the Ga5Ti2Zr(201) surface in P4/mbm, No. 127 was studied in ML-BEEF-vdW, on RPBE's structures, where its BEEF-vdW adsorption energy of CO equals -1.60 eV.

the VMgN2(320) surface in Pna2_1, No. 33 was studied in ML-DFT-r2SCAN, where its F adsorption energy (r2SCAN) equals -2.41 eV.

the Zn2La3Si2(010) surface in Immm, No. 71 was studied in ML-RPBE, where its RPBE ΔE_ads(*H) equals -0.47 eV.

Within an ML model of the study of adsorption in HSE06+D4 (starting from r2SCAN's structures), the Pd3La(111) surface in Pm-3m, No. 221 is found to have a HSE06-D4 Ead of F of -1.35 eV.